Output of a DFT surrogate for possibly hypothetical materials (not calculations):

Formula, Method, Remark, Result
SrTi0.75Sn0.25O3/BiGaO3 heterojunction grown on SrHf0.5Ge0.5O3(001), an ML model of a dielectric-dependent hybrid with spin–orbit coupling, this method failed a lab check, ΔE_c (BiGaO3 relative to SrSn0.25Ti0.75O3) 0.32 eV
Ru(0001) on LiYF4(101) (scheelite structure), ML-r²SCAN+rVV10, this method failed a lab check, work of separation 0.56 J/m2